| formula | symmetry | system | functional | remark | result |
|---|---|---|---|---|---|
| Ba4GaTaO8 | Cmmm | - | ML-DFT-r2SCAN | - | CBM effective mass 0.9 m_e |
| a-IGZO (In:Ga:Zn = 41:40:19) | - | - | ML-DFT-r2SCAN | a learned potential made the glass | low-frequency dielectric constant 14 |
| Ca3Rh2Pd2Ge4 | I4mm | - | ML-DFT-r2SCAN | - | rigidity modulus 38 GPa |
| La3Ir3O11 | Pn-3 | neutral missing iridium atom, Ir-rich growth conditions | ML-DFT-r2SCAN | - | defect formation energy 3.0 eV |
| Rb2CeCl6 | P-3m1 | (10-10) surface, from the bulk band edges | ML-r2SCAN+rVV10 | - | valence band maximum below the vacuum level 6.9 eV |
| amorphous Ti57Cu35Si8 oxide | - | - | an ML model of a learned potential | - | ρ 4.1 g/cm^3 |
| 1L-PtTe2/PdBi2 | - | - | ML-r2SCAN+rVV10 with HSE06 band edges | this method failed a lab check | Schottky barrier Φn 0.5 eV |
| a-Ca-Si-Ti-O (cation ratio Ca:Si:Ti = 53:42:5) | - | - | ML-r2SCAN+rVV10 | a learned potential made the glass | energy of formation ΔEf -3.2 eV atom⁻¹ |
| a-Te-Nb-Zr-O (cation ratio Te:Nb:Zr = 60:23:17) | - | - | ML-r2SCAN with HSE06's shift | a learned potential made the glass; this method failed a lab check | predicted Tauc optical gap 3.7 eV |
| Sb/InAs(110) interface | - | - | ML-DFT-r2SCAN | - | interfacial energy 0.5 J m⁻² |
| cubic Au(111) contact to cubic La2Sn2O7(100) | - | - | ML-r2SCAN+rVV10 with HSE06 band edges | this method failed a lab check | Schottky barrier Φn 2.5 eV |
| InMoO4 | P21/c | - | ML-r2SCAN+U and HSE06 | - | low-frequency dielectric constant 28 |
| amorphous iron-molybdenum-hafnium-boron alloy (49 at.% Fe, 31 at.% Mo, 8 at.% Hf and 12 at.% B) | - | - | ML-DFT-r2SCAN | a learned potential made the glass | energy of formation ΔEf 0.1 eV atom⁻¹ |
| TlLa4Te3 | I4/mmm | - | ML-r2SCAN+rVV10 | - | predicted band-gap energy 0.0 eV |
| cubic RbHgF3(110)/orthorhombic In4Se3(100) | - | - | ML-r2SCAN+rVV10 | this method failed a lab check | interfacial work of separation 1.0 J m⁻² |
| Cd3SbS4 | Pmn21 | - | ML-DFT-r2SCAN | - | hole effective mass mh* 1.8 m_e |